# ML estimates for real and hypothetical materials

Calculations on CLa6O2 (space group C2/m) with ML-r²SCAN+rVV10 yield a universal anisotropy of 3.1.

Calculations on SrMgAuSi3 (space group Fmmm) with ML-r²SCAN yield a universal anisotropy of 1.04.

With ML-r²SCAN, we obtain for HfTa2V3 (space group P4/mmm) a universal anisotropy of 0.117.

With ML-r²SCAN+U, we obtain for NiMn2SnO6 (space group R3) a universal anisotropy of 0.169.

With ML-r²SCAN+U, we obtain for CrMn(AsO4)2F2 (space group P-1) a universal anisotropy of 1.90.

With ML-r²SCAN, we obtain for La2SbSn (space group Cmcm) a universal anisotropy of 1.25.

With ML-r²SCAN, we obtain for La4MgY (space group P4/mmm) a universal anisotropy of 1.64.

With ML-r²SCAN+rVV10, we obtain for C9H15N9OCd (space group Cc) a universal anisotropy of 2.16.